1. NaCl2 (space group #88), (114) facet: ML-r2SCAN+rVV10 γ_surf 0.26 J m⁻²
2. Ti4MnRu3 (space group Im-3m), (100) surface: ML-DFT-r2SCAN γ_surf 2.73 J m⁻²
3. Mg2Ag5In (space group #55), (121) facet: ML-DFT-r2SCAN γ_surf 0.84 J m⁻²
4. BaCdSe2 (space group #166), (10-11) facet: ML-r2SCAN+rVV10 γ_surf 0.48 J m⁻²